Q: What does ML-r²SCAN give for YFe2Si2 (I4/mmm)?
A: The r2SCAN plasma frequency is 4.05 eV.

Task: estimate the ML-r²SCAN result for Zr4MnPd (P4/mcc).
Answer: E_f -0.23 eV/atom